Estimated by a model fitted to DFT

[surrogate r2SCAN] ZnSe (space group F-43m), Be in interstitial configuration in the 0 charge state, zinc-blende: kinetic barrier to long-range diffusion = 0.75 eV
[ML-predicted HSE06] ZrO2 (space group P21/c), interstitial Pd atoms carrying total charge +4, monoclinic: migration barrier = 3.36 eV